ML estimates for possibly hypothetical materials:

* Hf3Hg5Tl (R-3m), (0001) face: ML-r2SCAN+rVV10 surface energy 0.72 J/m²
* Mg2FeO3 (R-3m), (0001) face: ML-r2SCAN+U surface energy 1.70 J/m²
* CsNaZnGeP4 (I-4), (1 1 2) face: ML-r2SCAN+rVV10 surface energy 0.56 J/m²
* Al3B8 (Immm), (0 1 1) face: ML-r²SCAN surface energy 1.77 J/m²
* Y4GaTeS2 (P2/m), (1 0 -1) face: ML-r²SCAN surface energy 0.66 J/m²
* FeCo3 (Immm), (001) surface: ML-r²SCAN surface energy 2.65 J/m²
* Ti4CrNi (P4/mcc), (1 0 1) face: ML-r²SCAN surface energy 2.10 J/m²
* HfV2 (P6_3/mmc), (10-14) face: ML-r2SCAN+rVV10 surface energy 2.43 J/m²
* Y16RuGa47 (I4/mmm), (1 0 0) face: ML-r²SCAN surface energy 1.12 J/m²
* Eu7Er8VTe16 (R-3m), (01-12) face: ML-r2SCAN+rVV10 surface energy 0.68 J/m²
* Cu2FeSn (I4/mmm), (1 0 1) face: ML-r²SCAN surface energy 1.19 J/m²
* Ta2PdTe6 (Fm-3m), (100) surface: ML-r2SCAN+rVV10 surface energy 0.21 J/m²
* Mg5Ti5O13 (P-1), (0 1 0) face: ML-r²SCAN surface energy 1.18 J/m²
* RaBiO3 (C2/m), (1 1 0) face: ML-r²SCAN surface energy 0.61 J/m²
* BaCaAgZn (Amm2), (0 0 1) face: ML-r²SCAN surface energy 0.40 J/m²
* YCo3Zn2 (P6/mmm), (11-21) face: ML-r²SCAN surface energy 1.75 J/m²
* Cs2NaScBr6 (Fm-3m), (110) surface: ML-r2SCAN+rVV10 surface energy 0.29 J/m²
* Ta7Nb4Zn4Si16Pb (P-3m1), (10-11) face: ML-r²SCAN surface energy 1.71 J/m²
* LaCa3 (R-3m), (0001) surface: ML-r²SCAN surface energy 0.55 J/m²
* V8N (P42/mnm), (110) surface: ML-r²SCAN surface energy 2.88 J/m²
* pyrite-type PtAs2, (3 1 1) face: ML-r²SCAN surface energy 1.50 J/m²
* Na23AgHf12O36 (P1), (100) surface: ML-r²SCAN surface energy 0.85 J/m²
* Ba5Zr4MnN6 (I4/m), (001) surface: ML-r²SCAN surface energy 0.37 J/m²
* Sr23BeHf4O32 (Cm), (0 0 1) face: ML-GGA-PBEsol surface energy 0.59 J/m²
* Sc2RhAg (Fm-3m), (2 1 0) face: ML-r²SCAN surface energy 1.47 J/m²
* Sr7Pt2S2 (C2/m), (2 0 -1) face: ML-r²SCAN surface energy 0.41 J/m²
* Mg3RuO5 (C2/c), (110) surface: ML-r²SCAN surface energy 1.43 J/m²
* Y4Rh3Pt9 (Pm-3m), (2 1 0) face: ML-r²SCAN surface energy 1.93 J/m²
* Fe7Ni (Im-3m), (3 2 1) face: ML-r²SCAN surface energy 2.66 J/m²
* InZrN (R-3m), (0001) face: ML-r²SCAN surface energy 0.59 J/m²
* IrCo2Zn5 (P4/mmm), (1 1 0) face: ML-r²SCAN surface energy 1.57 J/m²
* MgCu4Si2 (R-3m), (11-20) face: ML-r²SCAN surface energy 1.15 J/m²